ML-r2SCAN+D3 gives germanium-arsenic-selenium-sulfur glass (10 at.% Ge, 29 at.% As, 37 at.% Se and 24 at.% S) (remark: a learned potential made the glass) an estimated electronic gap not counting tail states of 1.91 eV.
ML-HSE06 predicts that Y19.8Si11Ti5.9O63.4 glass (remark: a learned potential made the glass) has an estimated E_g including tail states of 4.72 eV.
ML-HSE06 gives amorphous Sb97Ta3 oxide (remark: a learned potential made the glass) an estimated E_g including tail states of 3.42 eV.
ML-r2SCAN+D3 predicts that silicon-arsenic-antimony glass (23 at.% Si, 69 at.% As and 8 at.% Sb) (remark: a learned potential made the glass) has an estimated electronic gap not counting tail states of 1.44 eV.
ML-r2SCAN gives (Y0.4Al0.34Sc0.26)2O3 glass (remark: a learned potential made the glass) an estimated E_g including tail states of 4.17 eV.
ML-HSE06 predicts that amorphous Ta35Sb5S60 (remark: a learned potential made the glass) has an estimated electronic gap not counting tail states of 2.66 eV.
ML-r2SCAN predicts that amorphous Ge82Y18 oxynitride with 12% N (remark: a learned potential made the glass) has an estimated E_g including tail states of 3.12 eV.
ML-r2SCAN predicts that Si22.3Mg13.2Ti2.3O62.3 glass (remark: a learned potential made the glass) has an estimated E_g including tail states of 3.29 eV.
ML-r2SCAN gives amorphous Al47Si43V10 oxide (remark: a learned potential made the glass) an estimated E_g including tail states of 3.08 eV.
ML-r2SCAN predicts that amorphous Sr44S34La14Mg8 oxide (remark: a learned potential made the glass) has an estimated E_g including tail states of 4.05 eV.
ML-r2SCAN predicts that Si20.4La13.8Sr2.2O63.6 glass (remark: a learned potential made the glass) has an estimated E_g including tail states of 4.55 eV.
ML-HSE06 gives germanium-tellurium-sulfur glass (21 at.% Ge, 7 at.% Te and 72 at.% S) (remark: a learned potential made the glass) an estimated electronic gap not counting tail states of 2.77 eV.
ML-r2SCAN gives Al33.5Sc7.9O51.6N7 glass (remark: a learned potential made the glass) an estimated E_g including tail states of 3.47 eV.
ML-HSE06 gives gallium-silicon-selenium glass (32 at.% Ga, 20 at.% Si and 48 at.% Se) (remark: a learned potential made the glass) an estimated electronic gap not counting tail states of 2.33 eV.
ML-r2SCAN+D3 predicts that silicon-antimony-sulfur glass (19 at.% Si, 31 at.% Sb and 50 at.% S) (remark: a learned potential made the glass) has an estimated electronic gap not counting tail states of 1.77 eV.
ML-r2SCAN predicts that amorphous Si53Sr30Al17 oxide (remark: a learned potential made the glass) has an estimated E_g including tail states of 4.36 eV.
ML-r2SCAN+D3 predicts that gallium-germanium-sulfur glass (14 at.% Ga, 34 at.% Ge and 52 at.% S) (remark: a learned potential made the glass) has an estimated electronic gap not counting tail states of 1.81 eV.
ML-HSE06 gives Ge16.3Sc14.8Ta5.9O49.8N13.2 glass (remark: a learned potential made the glass) an estimated E_g including tail states of 3.97 eV.
ML-r2SCAN gives Al26.6Mg15.8La2.7O45.6N9.3 glass (remark: a learned potential made the glass) an estimated E_g including tail states of 2.96 eV.
ML-r2SCAN gives amorphous Si53Ti47 oxynitride with 40% N (remark: a learned potential made the glass) an estimated E_g including tail states of 1.91 eV.
ML-HSE06 predicts that amorphous Si50Mg31Ti19 oxynitride with 31% N (remark: a learned potential made the glass) has an estimated E_g including tail states of 3.28 eV.
ML-HSE06 predicts that amorphous Ge47Te53 (remark: a learned potential made the glass) has an estimated electronic gap not counting tail states of 1.21 eV.
ML-r2SCAN+D3 gives germanium-arsenic-sulfur glass (15 at.% Ge, 11 at.% As and 74 at.% S) (remark: a learned potential made the glass) an estimated electronic gap not counting tail states of 2.38 eV.
ML-r2SCAN gives Al16.8Sc12.2Si9.2O61.8 glass (remark: a learned potential made the glass) an estimated E_g including tail states of 4.25 eV.
ML-r2SCAN predicts that amorphous Si85Y10La5 oxynitride with 28% N (remark: a learned potential made the glass) has an estimated E_g including tail states of 3.54 eV.
ML-HSE06 predicts that arsenic-antimony-tellurium-sulfur glass (24 at.% As, 4 at.% Sb, 59 at.% Te and 13 at.% S) (remark: a learned potential made the glass) has an estimated electronic gap not counting tail states of 1.37 eV.
ML-HSE06 predicts that gallium-antimony-tellurium-selenium glass (11 at.% Ga, 18 at.% Sb, 61 at.% Te and 10 at.% Se) (remark: a learned potential made the glass) has an estimated electronic gap not counting tail states of 1.28 eV.
ML-r2SCAN gives amorphous Si72La22Ti6 oxynitride with 37% N (remark: a learned potential made the glass) an estimated E_g including tail states of 2.45 eV.
ML-r2SCAN gives Si15.2Y14.8La7O63 glass (remark: a learned potential made the glass) an estimated E_g including tail states of 4.51 eV.
ML-HSE06 gives amorphous Si73La21Mg6 oxide (remark: a learned potential made the glass) an estimated E_g including tail states of 5.77 eV.
ML-HSE06 predicts that Si22.1Al11.4Y3.6Ti2.4O38.7N21.8 glass (remark: a learned potential made the glass) has an estimated E_g including tail states of 3.57 eV.
ML-r2SCAN+D3 predicts that amorphous As15Ga8S77 (remark: a learned potential made the glass) has an estimated electronic gap not counting tail states of 1.84 eV.